A machine-learned model estimated all of the following values to approximate the stated functional; they are not calculations or measurements. Some random noise has been added.

For the neutral-pair binding energy for the 1NN complex of Si at a site normally held by Ge with a substitutional Ba atom in Ge (Fd-3m), the surrogate HSE06 value is 0.2 eV.
The surrogate HSE06 data give the pairwise binding energy for interstitial Zr next to B on the Ge sublattice in GeO2 (P42/mnm) (remark: all defects neutral) as 7.4 eV.
The surrogate HSE06 value of the pair binding energy (neutral charge states, negative if unbound) for zinc-blende GaSb with one Zn atom in an interstitial position sitting right next to W occupying one Ga site is about 0.9 eV.
The surrogate HSE06 functional places the total cluster binding energy for the vacancy-centred Bi2MgV cluster in silicon (remark: all defects neutral) at about 6.0 eV.
If you need the defect-defect binding energy for substitutional Zr on the Ge site immediately neighbouring Hf substituting for Ge in quartz-type GeO2 (remark: all defects neutral), surrogate HSE06 gives 0.4 eV.
Entry for a single SeV defect in Si with the S interstitial attached: surrogate HSE06 neutral-interstitial binding energy = 5.1 eV.
Here the binding energy (drop in energy from two distant neutral defects to one neutral pair) for the first-neighbour pair formed by an interstitial Ag atom and a single Na interstitial in Si (Fd-3m) is given by surrogate HSE06 as 0.9 eV.
This section concerns substitutional Mg sitting between the YB12 film and the SiGe(110) surface (remark: an idealized interface), whose energy of segregation (dopant at the optimal interface site minus dopant in the semiconductor) in surrogate r2SCAN is -0.5 eV.
For zinc-blende ZnS containing interstitial W and a single N interstitial as nearest neighbours (remark: all defects neutral), we find the surrogate HSE06 defect-pair binding energy to be about 4.67 eV.
Checked the surrogate r2SCAN+rVV10 relaxed interfacial work of separation for a layer of Ce(111) on a substrate of Sr-ended orthorhombic perovskite-type SrHfO3(101) with Mg at 3.8 atoms per nm² sandwiched between them (remark: this method failed a lab check: a work of adhesion's change between two substrates) and got 1.5 J/m2.
The surrogate r2SCAN data give the relaxed work of separation (cost per unit area of detaching the film, with the impurity on the more favourable face) for Ag(001)/TaSi2(11-21) (C40 structure) with S at an areal density of 10.4 nm^-2 between film and substrate (remark: not checked against measurements) as 0.67 J/m².
